Machine-learning estimates (not calculations).

According to ML-r²SCAN, Rh<sub>3</sub>Zr<sub>2</sub>Hf<sub>18</sub>O<sub>4</sub> in P-31c has an imaginary part of the dielectric constant due to interband transitions at 1.5 eV of 25.2.
At the ML-r²SCAN+rVV10 level, EuOBr in P4/nmm shows a real part of the dielectric function at 633 nm of 3.2.